# Surrogate-model predictions for possibly hypothetical materials (not simulated directly)

Task: estimate the ML-DFT-r2SCAN result for La and Si on each other's sites in La4CoSi (space group P-1) (charge: 0).
Answer: energy required to interchange two atoms on nearby lattice sites 2.28 eV

Q: What does ML-DFT-r2SCAN give for one rubidium and one thallium atom with their lattice sites swapped in Rb3TlAu6Se5 (space group P-62c) (charge: 0)?
A: The energy required to interchange two atoms on nearby lattice sites is 0.32 eV.

Task: estimate the ML-r²SCAN+U result for one iron and one aluminum atom with their lattice sites swapped in FeAlO3 (space group Pnma) (charge: 0).
Answer: energy required to interchange two atoms on nearby lattice sites 0.69 eV

Task: estimate the ML-DFT-r2SCAN result for one scandium and one zinc atom with their lattice sites swapped in Sc2ZnN2 (space group Immm) (charge: 0).
Answer: energy required to interchange two atoms on nearby lattice sites 2.71 eV

Q: What does ML-DFT-r2SCAN give for one antimony and one selenium atom with their lattice sites swapped in Sb3Se2 (space group R32) (charge: 0)?
A: The energy required to interchange two atoms on nearby lattice sites is 0.38 eV.

Q: What does ML-DFT-r2SCAN give for one sulfur and one boron atom with their lattice sites swapped in Li2B2S5 (space group Cmcm) (charge: 0)?
A: The energy required to interchange two atoms on nearby lattice sites is 3.05 eV.

Q: What does ML-r²SCAN+rVV10 give for one germanium and one sulfur atom with their lattice sites swapped in Pd3Ge2S8 (space group P-3m1) (charge: 0)?
A: The energy required to interchange two atoms on nearby lattice sites is 2.71 eV.

Q: What does ML-DFT-r2SCAN give for one gallium and one arsenic atom with their lattice sites swapped in Ce3Ga2As4 (space group C2/m) (charge: 0)?
A: The energy required to interchange two atoms on nearby lattice sites is 1.61 eV.

Task: estimate the ML-r²SCAN+U result for P and Mg on each other's sites in Mg3Cr4(PO4)6 (space group P-1) (charge: 0).
Answer: energy required to interchange two atoms on nearby lattice sites 4.51 eV

Task: estimate the ML-DFT-r2SCAN result for one cesium and one silver atom with their lattice sites swapped in CsAg (space group R-3m) (charge: 0).
Answer: energy required to interchange two atoms on nearby lattice sites 1.53 eV

Q: What does ML-DFT-r2SCAN give for one technetium and one nickel atom with their lattice sites swapped in NiTc (space group Pm-3m) (charge: 0)?
A: The energy required to interchange two atoms on nearby lattice sites is 0.56 eV.

Task: estimate the ML-DFT-r2SCAN result for one cobalt and one tantalum atom with their lattice sites swapped in TaCoP (space group Pnma) (charge: 0).
Answer: energy required to interchange two atoms on nearby lattice sites 2.61 eV